In place of calculations or measurements, all entries below give a machine-learned model's estimate of what the named method would yield. Some random noise has been added.

For NiGe(111) (MnP structure) covered first with S at 3/4 monolayer coverage and then with Os(0001) (remark: this method has passed no lab check, and failed one on pairs that react), the ML-predicted r2SCAN+rVV10 relaxed work of separation (impurity left on the energetically preferred surface) is 0.9 J/m2.
At the ML-predicted HSE06 level, the attachment energy (one extra neutral interstitial joining a neutral cluster, positive if bound) for the defect in germanium made by adding the Ta_i defect to a complex of one vacancy and one B on adjoining lattice sites is about 4.5 eV.
Entry for an interface holding 7.3 atoms of H per square nanometre between Bi(0001) and MoSi2(110) (molybdenum disilicide structure) (remark: this method has passed no lab check, and failed one on pairs that react): ML-predicted r2SCAN+rVV10 relaxed work of separation (impurity left on the energetically preferred surface) = 0.8 J/m2.
Our ML-predicted HSE06 estimate of the pair binding strength (energy by which the neutral pair lies below its separate neutral constituents) for a defect pair in zinc-blende AlAs with La occupying one Al site next to Si on the As sublattice is about 0.44 eV.
If you need the best-site segregation energy (interface minus semiconductor interior) for Zn at a site normally held by Ge at the boundary between Ge(001) and a film of ScSi (remark: an idealized interface), ML-predicted r2SCAN gives about -1.0 eV.
With the ML-predicted HSE06 functional, the total binding energy for the Sb2N2V cluster in germanium (remark: all defects neutral) works out to about 6.58 eV.
[ML-predicted HSE06] The binding energy (energy released when two neutral defects form a neutral pair) for the nearest-neighbour pair of an extra Fe atom between lattice sites and an interstitial Li atom in SnO2 is 0.7 eV.
The predicted best-site segregation energy (interface minus semiconductor interior) for Te occupying one Si site at an interface site in the IrGa/Si(111) stack (remark: an idealized interface), using ML-predicted r2SCAN, is about -2.2 eV.
With ML-predicted HSE06, the sequential binding energy (energy with which the preformed neutral cluster holds one further neutral interstitial) for a vacant site bordered by three Mg in substitutional positions in Ge (Fd-3m) after capturing one Ag atom in an interstitial position is 2.76 eV.
Next is one O atom in an interstitial position adjacent to Co on the Hf sublattice in HfSiO4 (I41/amd) (remark: all defects neutral), where ML-predicted HSE06 puts the pairwise binding energy at 1.6 eV.
